Estimates, from a fitted model

Table. ML-estimated volume per atom [Å³].
monoclinic BrC$_6$H$_2$I$_2$O [P2$_1$]: 18.69
Y7V6O24: 13.03
NiKF$_5$: 13.66
KVAlP$_2$HO$_9$: 12.05
V$_2$CdAs$_2$O$_{10}$: 12.38
rhombohedral GaZnO$_2$ [R-3m]: 12.27
FeCoGe6H2N6: 13.08
Rb$_2$NaCoSr$_6$N$_6$: 22.9
RbTi6NCl18: 24.0
Ti0.98Hf0.02: 17.74
Fe$_4$GeS$_6$: 17.14
BiH$_9$C$_3$OBr$_4$: 15.72
Mn2Bi: 20.1
BaSi$_2$S$_2$O$_6$F$_6$: 14.28
Ag$_3$MgC$_2$IO$_6$: 15.37
K$_2$BiCl$_4$O$_2$: 25.7
EuCd6H6Au3C6O3: 14.50
Ga$_4$Hg$_{11}$As$_4$Cl$_{16}$: 27.9
In2Mg2Sm: 25.0
Cu2NiO4: 9.90
Na2Co2La12O21: 14.73
Li2IC6OF2: 15.39
TmGaCu2: 16.04
CaH$_5$Au$_3$O$_8$: 11.25